Source of all values: a machine-learned model estimating the named method's output, not calculations or measurements. Some random noise has been added.

We consider the Y_{In}–Re_{In} center in zinc-blende InP, for which the surrogate hybrid DFT (HSE06) Eb (neutral defects, > 0 is attractive) is 0.26 eV.
Note on the Li–O complex (Li_Mo–O_i) in 2H-molybdenum(IV) sulfide: binding energy Eb for neutral pair from neutral constituents (> 0 is attractive) with surrogate hybrid DFT (HSE06) is 0.2 eV.
The predicted interfacial segregation energy (energy at the preferred interface site, taking the semiconductor interior as zero) for interstitial N at an interface site in the TiAl (L10)/Si (100) stack (remark: an idealized interface), using surrogate DFT (r2SCAN), is -2.14 eV.
Method: surrogate DFT (r2SCAN); property: work of separation (relaxed separated slabs minus the joined interface, per unit area, with the impurity on its preferred side); structure: Pt (111)/B-terminated TiB2 (0001) with 9.0 F atoms per square nanometre between film and substrate (remark: not checked against measurements); value: about 0.1 J m⁻².
The solute segregation energy (energy with the dopant at its preferred interface site less that with it in the semiconductor) that surrogate DFT (r2SCAN) assigns to the Tl/Ge (110) interface with Zn occupying one Ge site (remark: an idealized interface) is -0.24 eV.
For an As vacancy next to As-site Sb in cubic boron monoarsenide, the E_bind (energy cost of separating the pair) for neutral defects expected from surrogate hybrid DFT (HSE06) is 0.5 eV.
